Crystal & Theory & Remark & n-type Schottky barrier height [eV] \\
\hline
β-Ga2O3(001)/Fe3Sn interface & ML-r2SCAN with HSE06 band edges & this method failed a lab check & 0.83 \\